# Surrogate-model predictions for known or invented materials (not simulated directly)

BaAlF₅ (C2/c), F self-interstitial (Fᵢ); ML-r2SCAN with HSE06 band edges (remark: further charges may be stable); ε(0/-) − Ev 2.66 eV